{"formula": "As3 Na3 O10 Rb2", "sg": "C2/c, monoclinic", "xc": "ML-r²SCAN", "frequency of the highest phonon mode [1/cm]": 929}
{"formula": "Zn3CdTe4", "sg": "P-1", "xc": "ML-r2SCAN+rVV10", "frequency of the highest phonon mode [1/cm]": 201}
{"formula": "Br8 Pm1 Ta1", "sg": "P2_1/c, monoclinic", "xc": "ML-r2SCAN+rVV10", "frequency of the highest phonon mode [1/cm]": 253}
{"formula": "Fe2 Ge3 Mn3", "sg": "P6_3/mcm, hexagonal", "xc": "ML-r²SCAN", "frequency of the highest phonon mode [1/cm]": 307}
{"formula": "O11 P2 W2", "sg": "Pnma, orthorhombic", "xc": "ML-r²SCAN", "frequency of the highest phonon mode [1/cm]": 1307}
{"formula": "BPO3", "sg": "R3", "xc": "ML-r²SCAN", "frequency of the highest phonon mode [1/cm]": 1444}
{"formula": "La5IrGa2", "sg": "Pbam", "xc": "ML-r²SCAN", "frequency of the highest phonon mode [1/cm]": 158}
{"formula": "Ba1 Mn1 Na2 O4", "sg": "I222, orthorhombic", "xc": "ML-r²SCAN", "frequency of the highest phonon mode [1/cm]": 744}
{"formula": "Ru3Sn", "sg": "Cmcm", "xc": "ML-r²SCAN", "frequency of the highest phonon mode [1/cm]": 246}
{"formula": "Cr1 Li1 O8 W2", "sg": "C2/c, monoclinic", "xc": "ML-r2SCAN+U", "frequency of the highest phonon mode [1/cm]": 942}
{"formula": "C1 La1 Sc1", "sg": "I4_1/amd, tetragonal", "xc": "ML-r²SCAN", "frequency of the highest phonon mode [1/cm]": 512}
{"formula": "Fe13 Sb3", "sg": "Pm-3m, cubic", "xc": "ML-r²SCAN", "frequency of the highest phonon mode [1/cm]": 281}
{"formula": "Ni4Al", "sg": "I4/m", "xc": "ML-r²SCAN", "frequency of the highest phonon mode [1/cm]": 359}
{"formula": "Au3 Ba2 Si1", "sg": "Pmm2, orthorhombic", "xc": "ML-r²SCAN", "frequency of the highest phonon mode [1/cm]": 287}
{"formula": "Al2 Si1 Te14 Y6", "sg": "P3, trigonal", "xc": "ML-r²SCAN", "frequency of the highest phonon mode [1/cm]": 365}
{"formula": "Ac2YCrS6", "sg": "P21/c", "xc": "ML-r²SCAN", "frequency of the highest phonon mode [1/cm]": 370}